# Surrogate-model predictions for possibly hypothetical materials

Mo2As4P4I5Cl5 (P3m1) by ML-DFT-HSE06 → predicted bandgap 1.83 eV